Predictions of a model fitted to DFT for materials that may not exist (not calculations).

Rb2PbCl2F4 [I4/mmm] by ML-r²SCAN+rVV10 and HSE06 → static dielectric constant 6.8
a-ZrScB (atomic ratio Zr:Sc:B = 59:18:23) by ML-r2SCAN (remark: a learned potential made the glass; the modulus is about 15% above a fully relaxed glass's) → E-modulus 86 GPa
LiFeAsO4 [C2221] by ML-HSE06, on the structure from r²SCAN+U → electronic dielectric constant 3.02
In3BSe6 [Ia-3], (100) surface, from the bulk band edges by ML-HSE06 → IP 6.08 eV
Y3In5 [Cmmm] by ML-r2SCAN → formation energy per atom -0.58 eV atom⁻¹
Ta2V5Ir5C6 [Pm], (010) surface by ML-r2SCAN → specific surface energy 2.34 J m-2
Mg2Mo3O8 [P63mc] by ML-r²SCAN+U → direction-averaged coefficient of linear thermal expansion (CLTE) at 300 K 5.4 ×10⁻⁶ K⁻¹
LaZn(110) (Pm-3m) on top of Ti2C(100) (Fd-3m) by ML-r²SCAN+rVV10 (remark: this method failed a lab check) → work of separation W_sep 2.33 J m-2
ordered PbZr0.2Hf0.8O3 [Cmm2] by ML-r²SCAN+U → shear modulus of elasticity 65 GPa
Th3N4(0001) (R-3m) on top of ZnSe(111)B (F-43m), fit 2 by ML-r²SCAN+rVV10 (remark: this method failed a lab check) → work of separation W_sep 1.15 J m-2
I41md NbP(001) on Fm-3m KCl(110) by ML-r²SCAN+rVV10 with HSE06 band edges (remark: this method failed a lab check) → n-type Schottky barrier height 1.14 eV
CaCr2Se4 [P2/m] by ML-r²SCANh → formation energy per atom -1.31 eV atom⁻¹